Estimates from a network trained on simulations for known or invented materials

With ML-HSE06 + spin-orbit coupling, we obtain for the junction between In₀.₁₂₅Ga₀.₈₇₅Sb and InAs₀.₄₃₇₅P₀.₅₆₂₅ on CdSe(110) (remark: this method failed a lab check) a conduction-band edge of InAs₀.₄₃₇₅P₀.₅₆₂₅ above that of In₀.₁₂₅Ga₀.₈₇₅Sb of -0.7 eV. Calculations on the junction between In₀.₃₁₂₅Ga₀.₆₈₇₅As₀.₇₅Sb₀.₂₅ and InP on InAs(001) with ML-HSE06 + spin-orbit coupling (remark: this method failed a lab check) yield a conduction-band edge of InP above that of In₀.₃₁₂₅Ga₀.₆₈₇₅As₀.₇₅Sb₀.₂₅ of 0.3 eV. With ML-HSE06 + spin-orbit coupling, we obtain for Al0.875Ga0.125As0.5625P0.4375/In0.3125Al0.6875As0.0625P0.9375 on GaAs0.6875P0.3125(110) (remark: this method failed a lab check) a conduction-band edge of In₀.₃₁₂₅Al₀.₆₈₇₅As₀.₀₆₂₅P₀.₉₃₇₅ above that of Al₀.₈₇₅Ga₀.₁₂₅As₀.₅₆₂₅P₀.₄₃₇₅ of 0.0 eV. With ML-HSE06 + spin-orbit coupling, we obtain for the junction between Ge and GaAs₀.₅Sb₀.₅ on Ge(110) (remark: this method failed a lab check) a conduction-band edge of GaAs₀.₅Sb₀.₅ above that of Ge of 0.0 eV. Calculations on GaAs0.25Sb0.75/Al0.75Ga0.25As0.625Sb0.375 on InP(001) with ML-HSE06 + spin-orbit coupling (remark: this method failed a lab check) yield a conduction-band edge of Al₀.₇₅Ga₀.₂₅As₀.₆₂₅Sb₀.₃₇₅ above that of GaAs₀.₂₅Sb₀.₇₅ of 0.3 eV. With ML-HSE06 + spin-orbit coupling, we obtain for the junction between In₀.₄₃₇₅Ga₀.₅₆₂₅As and Al₀.₆₂₅Ga₀.₃₇₅P on GaAs(001) (remark: this method failed a lab check) a conduction-band edge of Al₀.₆₂₅Ga₀.₃₇₅P above that of In₀.₄₃₇₅Ga₀.₅₆₂₅As of 0.2 eV. Calculations on the junction between Ge₀.₈₇₅Sn₀.₁₂₅ and Si₀.₈₇₅Ge₀.₁₂₅ on Si₀.₂₁₈₇₅Ge₀.₇₈₁₂₅(001) with ML-HSE06 + spin-orbit coupling (remark: this method failed a lab check) yield a conduction-band edge of Si₀.₈₇₅Ge₀.₁₂₅ above that of Ge₀.₈₇₅Sn₀.₁₂₅ of -0.6 eV. Calculations on the junction between GaAs₀.₆₈₇₅Sb₀.₃₁₂₅ and In₀.₈₁₂₅Al₀.₁₈₇₅P on InAs₀.₄₃₇₅P₀.₅₆₂₅(001) with ML-HSE06 + spin-orbit coupling (remark: this method failed a lab check) yield a conduction-band edge of In₀.₈₁₂₅Al₀.₁₈₇₅P above that of GaAs₀.₆₈₇₅Sb₀.₃₁₂₅ of 0.3 eV. Calculations on the junction between In₀.₆₈₇₅Ga₀.₃₁₂₅As₀.₅₆₂₅P₀.₄₃₇₅ and Al₀.₁₂₅Ga₀.₈₇₅As₀.₀₆₂₅Sb₀.₉₃₇₅ on InP(110) with ML-HSE06 + spin-orbit coupling (remark: this method failed a lab check) yield a conduction-band edge of Al₀.₁₂₅Ga₀.₈₇₅As₀.₀₆₂₅Sb₀.₉₃₇₅ above that of In₀.₆₈₇₅Ga₀.₃₁₂₅As₀.₅₆₂₅P₀.₄₃₇₅ of 0.6 eV. With ML-HSE06 + spin-orbit coupling, we obtain for the junction between Al₀.₃₁₂₅Ga₀.₆₈₇₅P and GaP on GaAs₀.₁₈₇₅P₀.₈₁₂₅(110) (remark: this method failed a lab check) a conduction-band edge of GaP above that of Al₀.₃₁₂₅Ga₀.₆₈₇₅P of 0.2 eV. Calculations on the junction between InAs₀.₇₅P₀.₂₅ and AlP₀.₃₇₅Sb₀.₆₂₅ on InAs(001) with ML-HSE06 + spin-orbit coupling (remark: this method failed a lab check) yield a conduction-band edge of AlP₀.₃₇₅Sb₀.₆₂₅ above that of InAs₀.₇₅P₀.₂₅ of 0.8 eV. With ML-HSE06 + spin-orbit coupling, we obtain for the junction between In₀.₁₈₇₅Ga₀.₈₁₂₅As and AlAs₀.₉₃₇₅P₀.₀₆₂₅ on GaAs(110) (remark: this method failed a lab check) a conduction-band edge of AlAs₀.₉₃₇₅P₀.₀₆₂₅ above that of In₀.₁₈₇₅Ga₀.₈₁₂₅As of 0.2 eV. With ML-HSE06 + spin-orbit coupling, we obtain for the junction between In₀.₉₃₇₅Al₀.₀₆₂₅As₀.₅P₀.₅ and In₀.₃₁₂₅Ga₀.₆₈₇₅As on In₀.₅₆₂₅Al₀.₄₃₇₅As(001) (remark: this method failed a lab check) a conduction-band edge of In₀.₃₁₂₅Ga₀.₆₈₇₅As above that of In₀.₉₃₇₅Al₀.₀₆₂₅As₀.₅P₀.₅ of -0.1 eV. Calculations on Al0.875Ga0.125Sb/In0.1875Al0.25Ga0.5625Sb on InAs0.6875Sb0.3125(001) with ML-HSE06 + spin-orbit coupling (remark: this method failed a lab check) yield a conduction-band edge of In₀.₁₈₇₅Al₀.₂₅Ga₀.₅₆₂₅Sb above that of Al₀.₈₇₅Ga₀.₁₂₅Sb of -0.4 eV. Calculations on the junction between InP and In₀.₈₇₅Al₀.₁₂₅As on In₀.₃₇₅Al₀.₆₂₅As(001) with ML-HSE06 + spin-orbit coupling (remark: this method failed a lab check) yield a conduction-band edge of In₀.₈₇₅Al₀.₁₂₅As above that of InP of -0.3 eV. Calculations on the junction between Al₀.₈₇₅Ga₀.₁₂₅As₀.₆₂₅Sb₀.₃₇₅ and In₀.₂₅Ga₀.₇₅As on GaSb(001) with ML-HSE06 + spin-orbit coupling (remark: this method failed a lab check) yield a conduction-band edge of In₀.₂₅Ga₀.₇₅As above that of Al₀.₈₇₅Ga₀.₁₂₅As₀.₆₂₅Sb₀.₃₇₅ of -0.9 eV. With ML-HSE06 + spin-orbit coupling, we obtain for GaSb/Al0.875Ga0.125As0.75P0.25 on Al0.0625Ga0.9375Sb(110) (remark: this method failed a lab check) a conduction-band edge of Al₀.₈₇₅Ga₀.₁₂₅As₀.₇₅P₀.₂₅ above that of GaSb of -0.4 eV. With ML-HSE06 + spin-orbit coupling, we obtain for the junction between Al₀.₃₇₅Ga₀.₆₂₅As₀.₀₆₂₅P₀.₉₃₇₅ and GaAs on GaAs₀.₅P₀.₅(110) (remark: this method failed a lab check) a conduction-band edge of GaAs above that of Al₀.₃₇₅Ga₀.₆₂₅As₀.₀₆₂₅P₀.₉₃₇₅ of 0.0 eV. With ML-HSE06 + spin-orbit coupling, we obtain for the junction between Si₀.₆₈₇₅Ge₀.₃₁₂₅ and Si₀.₀₃₁₂₅Ge₀.₉₆₈₇₅ on Si₀.₅Ge₀.₅(110) (remark: this method failed a lab check) a conduction-band edge of Si₀.₀₃₁₂₅Ge₀.₉₆₈₇₅ above that of Si₀.₆₈₇₅Ge₀.₃₁₂₅ of 0.2 eV. Calculations on Zn0.125Mg0.875S0.875Te0.125/In0.25Al0.75P on GaAs(001) with ML-HSE06 + spin-orbit coupling (remark: this method failed a lab check) yield a conduction-band edge of In₀.₂₅Al₀.₇₅P above that of Zn₀.₁₂₅Mg₀.₈₇₅S₀.₈₇₅Te₀.₁₂₅ of -0.4 eV. With ML-HSE06 + spin-orbit coupling, we obtain for the junction between In₀.₇₅Ga₀.₂₅As and Al₀.₁₈₇₅Ga₀.₈₁₂₅P₀.₅Sb₀.₅ on GaAs(001) (remark: this method failed a lab check) a conduction-band edge of Al₀.₁₈₇₅Ga₀.₈₁₂₅P₀.₅Sb₀.₅ above that of In₀.₇₅Ga₀.₂₅As of 0.8 eV. Calculations on the junction between InP and In₀.₃₇₅Ga₀.₆₂₅P on GaAs(001) with ML-HSE06 + spin-orbit coupling (remark: this method failed a lab check) yield a conduction-band edge of In₀.₃₇₅Ga₀.₆₂₅P above that of InP of 0.4 eV. Calculations on GaN/Mg0.25Zn0.75O on ZnO(10−10) with ML-HSE06 + spin-orbit coupling (remark: this method failed a lab check) yield a conduction-band edge of Mg₀.₂₅Zn₀.₇₅O above that of GaN of 0.0 eV. With ML-HSE06 + spin-orbit coupling, we obtain for the junction between In₀.₂₅Al₀.₆₂₅Ga₀.₁₂₅As and Al₀.₃₇₅Ga₀.₆₂₅As on InP(001) (remark: this method failed a lab check) a conduction-band edge of Al₀.₃₇₅Ga₀.₆₂₅As above that of In₀.₂₅Al₀.₆₂₅Ga₀.₁₂₅As of -0.1 eV.